compound & theory & remark & valence band discontinuity ΔE_v (positive if higher in In₀.₇₅Ga₀.₂₅As) [eV] \\
\hline
junction between InGaAs (In content 75%) and InGaAs (In content 18.75%) on GaAs(001) & ML-HSE06 with spin–orbit coupling & this method failed a lab check & 0.19 \\